The numbers that follow are not calculations or measurements: all are machine-learned estimates of what the specified method would give. Some random noise has been added.

The ML-estimated r2SCAN relaxed adhesion energy (work per area to split the interface, minimized over which surface keeps the impurity) for the In(101)-on-NiSi2(110) interface carrying an amount of C equivalent to 1 ML (remark: not checked against measurements) is 0.7 J/m2.
With the ML-estimated r2SCAN functional, the relaxed adhesion energy (work per area to split the interface, minimized over which surface keeps the impurity) for the Au(111)/MgWO4(010) interface with 5.1 atoms/nm² of S (remark: not checked against measurements) works out to 0.0 J/m2.
Note that the ML-estimated r2SCAN+rVV10 work of adhesion (energy per area to part the interface into relaxed surfaces, leaving the impurity where the energy is lower) for a layer of Ca(001) on a substrate of WC-ended W2C(110) with S at 0.62 monolayer coverage sandwiched between them (remark: this method has passed no lab check, and failed one on pairs that react) is about 2.4 J/m2.
Note that the ML-estimated r2SCAN relaxed work of separation (impurity left on the energetically preferred surface) for the Pd(001)/RuO2(110) interface after the addition of 12.2 Zr atoms per square nanometre (remark: not checked against measurements) is 4.62 J/m2.
Note that the ML-estimated r2SCAN relaxed work of adhesion for the Ir(111)/Na2O(111) stack with Cl at a coverage of 0.22 ML between the layers (remark: not checked against measurements) is 0.5 J/m2.
For the relaxed separation energy per unit area of an interface holding H impurities at 1.0e15 cm⁻² between Ta(110) and BaO(110) (remark: not checked against measurements), ML-estimated r2SCAN yields about 1.04 J/m2.
Checked the ML-estimated r2SCAN film-substrate work of separation (including relaxation, with the impurity remaining on the surface where it is more stable) for the Bi(0001)/GaN(10-10) boundary decorated with 0.57 ML of H (remark: not checked against measurements) and got 0.3 J/m2.
Method: ML-estimated r2SCAN+rVV10; property: separation energy per unit area (after relaxation, impurity kept on the side that minimizes the energy); structure: Os(0001) on B-ended TiB2(0001) with B impurities at 7.2e14 cm⁻² where the two meet (remark: this method has passed no lab check, and failed one on pairs that react); value: 3.6 J/m2.
In this work, the relaxed work of adhesion for a layer of Mo(110) on a substrate of TaN-ended Ta2N(10-11) with 7.8 atoms/nm² of B sandwiched between them (remark: this method has passed no lab check, and failed one on pairs that react) at the ML-estimated r2SCAN+rVV10 level is about 3.85 J/m2.
ML-estimated r2SCAN predicts the relaxed interfacial work of separation for an overlayer of Sb(0001) on ZnO(10-10) with Cl at a dose of 9.9e14 cm^-2 at the buried interface (remark: not checked against measurements) to be 0.1 J/m2.
With exchange and correlation described by ML-estimated r2SCAN, the relaxed interfacial work of separation for Be(0001) on NiSi2(110) with F at 0.44 monolayer coverage where the two meet (remark: not checked against measurements) is 0.62 J/m2.
With the ML-estimated r2SCAN functional, the relaxed adhesion energy (work per area to split the interface, minimized over which surface keeps the impurity) for a film of Bi(0001) on Mo-ended SrMoO3(001) with a sheet density of 9.1e14 Cl atoms per cm² at the interface (remark: not checked against measurements) works out to 0.53 J/m2.
If you need the work of adhesion (energy per area to part the interface into relaxed surfaces, leaving the impurity where the energy is lower) for a film of Pt(001) on KCl(110) with N at 0.28 monolayer coverage at the interface (remark: this method failed a lab check: a work of adhesion's change between two substrates), ML-estimated r2SCAN+rVV10 gives 0.5 J/m2.
In this work, the relaxed interfacial work of separation for a film of Ru(0001) on baddeleyite-type HfO2(111) with C at a dose of 8.2e14 cm^-2 at the interface (remark: not checked against measurements) at the ML-estimated r2SCAN level is 1.09 J/m2.
Next is Ta(110) deposited over Mg at an areal density of 1.6 nm^-2 on BeO(11-20) (remark: this method failed a lab check: a work of adhesion's change between two substrates), where ML-estimated r2SCAN+rVV10 puts the interfacial work of separation (both surfaces relaxed, impurity retained by the one that binds it more strongly) at 1.19 J/m2.
Applied to CuAu(101) on Ru-ended RuSi(111) with 2.9e14 atoms/cm² of B between them (remark: not checked against measurements), ML-estimated r2SCAN gives the relaxed separation energy per unit area as about 2.2 J/m2.
The work of separation (relaxed separated slabs minus the joined interface, per unit area, with the impurity on its preferred side) obtained with ML-estimated r2SCAN+rVV10 for the TiAl(101)/BeAl2O4(101) stack with 4.4e14 atoms/cm² of Al between the layers (remark: this method failed a lab check: a work of adhesion's change between two substrates) is about 1.5 J/m2.
